# Learned estimates of DFT results for known or invented materials (not calculations)

Tl₂ScBiSe₄ (P2/m) was studied in ML-r2SCAN+rVV10, where its conduction-band effective mass equals 0.249 m0.